Surrogate-model predictions for materials that may not exist:

langasite-type Sr3Ga2Ge4O14 (10-12) by ML-r2SCAN+U+rVV10 → valence band maximum below the vacuum level 6.25 eV
Fr2Cu3Ti4O11F2 (110) [Fmm2] by ML-r2SCAN+rVV10 → valence band maximum below the vacuum level 5.00 eV
YB3O6 (110) [Pbcn] by ML-r2SCAN → valence band maximum below the vacuum level 7.11 eV
Na2Mg3Si3O10 (100) [C2/c] by ML-r2SCAN → valence band maximum below the vacuum level 5.96 eV
Zn5Sc2Te8 (010) [P2] by ML-r2SCAN+rVV10 → valence band maximum below the vacuum level 5.46 eV
NaLaSi2O6 (010) [P-1] by ML-r2SCAN → valence band maximum below the vacuum level 6.26 eV
Ba2Y2Zn8O13 (010) [Cm] by ML-r2SCAN → valence band maximum below the vacuum level 5.09 eV
CaMg3Te4 [P4/mmm], (110) surface by ML-r2SCAN → valence band maximum below the vacuum level 4.86 eV